Predictions of a model fitted to DFT for materials that may not exist.

| crystal | symmetry | theory | result |
|---|---|---|---|
| monoclinic MnRb₂Cl₂F₂ | C2/m, monoclinic | ML-r2SCAN+U | density 3.40 g/cm3 |
| triclinic TaFe₂Zn₂N₅ | P1, triclinic | ML-DFT-r2SCAN | largest local moment 3.37 Bohr magnetons |